Surrogate-model predictions for real and hypothetical materials (not calculations):

Ca3MnTl2O8 in P63 was studied in ML-r²SCAN+U, where its ΔEf equals -2.12 eV/atom.
Within ML-DFT (PBEsol), Tb5TiN4 in R-3m is found to have a ΔEf of -1.41 eV/atom.